## monoclinic AgSmCaTe3 (space group P21/m)
ML-r²SCAN and r²SCAN+rVV10 results
high-frequency dielectric constant: 8.4

## Ca4W2Ag5 (space group P2/m)
ML-r²SCAN results
intraband plasma frequency: 3.32 eV

## Mg (0001) [P63/mmc]/NiS (11-20) [R3m]
ML-r²SCAN+rVV10 results
remark: this method failed a lab check
W_sep: 2.15 J/m^2

## MoSi2N4 monolayer/Pt (111)
ML-r²SCAN+rVV10 results
unrelaxed separation energy per unit area: 0.55 J/m^2

## (01-15)-oriented rhombohedral Zn8PdSc3 surface (space group R3m)
ML-r²SCAN results
γ_surf: 1.46 J/m^2

## tetragonal Ga6Ag2GePbS11 (space group P-421m)
ML-DD-r²SCANH with spin-orbit coupling results
estimated energy gap: 2.20 eV

## tetragonal CuAgSiSbTe4 (space group I-4)
ML-r²SCAN results
clamped-ion permittivity ε_∞ computed with the r2SCAN functional: 15.0

## SiSn (Sn fraction 0.0625)/In0.3125Al0.1875Ga0.5P heterojunction grown on Ge0.9Sn0.1(001)
ML-HSE06 + spin-orbit coupling results
remark: this method failed a lab check
valence band lineup (Si0.9375Sn0.0625 measured from In0.3125Al0.1875Ga0.5P): 0.39 eV

## InVO4 (010) [Cmcm]/Sr2Ge (001) [Pnma] interface
ML-r²SCAN+rVV10 with HSE06 band edges results
valence band lineup (InVO4 measured from Sr2Ge): -3.58 eV

## ZrSe2 monolayer/W (111)
ML-r²SCAN+rVV10 results
unrelaxed separation energy per unit area: 1.98 J/m^2

## amorphous B35Ba33Hf32 oxide
ML-r²SCAN+rVV10 results
remark: a learned potential made the glass
formation energy: -3.25 eV atom⁻¹

## Hg0.5625Zn0.3125Cd0.125S0.125Se0.875/In0.4375Al0.1875Ga0.375As heterojunction grown on InP(001)
ML-HSE06 + spin-orbit coupling results
remark: this method failed a lab check
conduction band lineup (In0.4375Al0.1875Ga0.375As measured from Hg0.5625Zn0.3125Cd0.125S0.125Se0.875): 0.65 eV

## monoclinic ZnAg5Sb (space group Pc)
ML-HSE06 results
estimated energy gap: 0.00 eV

## (010)-oriented orthorhombic Cu5Ga14MgCaGe5 surface (space group Imm2)
ML-r²SCAN results
work function φ: 4.34 eV

## Ag2HgSnS4 (space group I-42m), Sb on Sn's site
ML-HSE06 results
remark: further charges may be stable
acceptor level (-1/0) above E_v: 1.09 eV

## InNb on amorphous SiO2
ML-r²SCAN results
remark: a learned potential made the glass
unrelaxed interfacial separation energy per unit area: 0.11 J/m^2

## amorphous Se72Ge22Sb6
ML-HSE06 results
remark: a learned potential made the glass
estimated band gap (tail states excluded): 2.28 eV

## film of crystalline Ir3Tc on a-HfO2, with 2 interfacial O atoms per nm²
ML-r²SCAN results
remark: a learned potential made the glass
unrelaxed interfacial separation energy per unit area: 1.89 J/m^2

## Ba3Sn2Ge4Se15 (space group P2)
ML-r²SCAN+rVV10 results
m_e*: 0.56 m_0

## film of AlLu on a-HfO2, with 4.5 interfacial O atoms per nm²
ML-r²SCAN results
remark: a learned potential made the glass
unrelaxed interfacial separation energy per unit area: 3.69 J/m^2

## orthorhombic Mo3Ni4CoHf8 (space group Cmc21)
ML-r²SCAN results
shear modulus: 59 GPa

## orthorhombic Fe2NiO4 (space group Pmma)
ML-HSEsol results
ε(0): 14.4

## tetragonal PdMgSe2 (space group P42/mmc), V_Pd migration, ion charge: 2, path: the easiest
ML-r²SCAN+rVV10 on a learned potential's paths results
diffusion energy barrier: 1.03 eV

## amorphous Ta27P11Te50Se12
ML-r²SCAN+rVV10 results
remark: a learned potential made the glass
formation energy: -0.33 eV atom⁻¹

## trigonal Nb6YO17 (space group P-3m1)
ML-HSE06 results
estimated energy gap: 0.00 eV

## Li2CuGeSe3 (space group Cmcm), (170) surface
ML-r²SCAN results
γ_surf: 0.28 J/m^2

## (111)-oriented tetragonal NiCa2LiN2 surface (space group P-4m2)
ML-r²SCAN results
work function φ: 2.55 eV

## amorphous Ti88W12 oxynitride with 42% N
ML-r²SCAN+rVV10 results
remark: a learned potential made the glass
formation energy: -2.33 eV atom⁻¹

## rhombohedral SnInNi3 (space group R-3m)
ML-r²SCAN results
intraband plasma frequency: 4.60 eV

## tetragonal In2AuPTe2 (space group I-4m2)
ML-HSE06 with spin-orbit coupling where it matters, averaged at 300 K, over all directions results
⟨m_h*⟩ (HSE06): 0.36 m_0

## amorphous SnO2-Ga2O3-In2O3-Y2O3 (12.1 mol% Ga2O3, 10.2 mol% In2O3 and 5.1 mol% Y2O3, balance SnO2)
ML-r²SCAN+rVV10 results
remark: a learned potential made the glass
dens.: 6.36 g/cm3

## amorphous Hf54Sr29B17 oxynitride with 50% N
ML-r²SCAN with HSE06's shift results
remark: a learned potential made the glass; this method failed a lab check
estimated Tauc gap energy E_T: 3.41 eV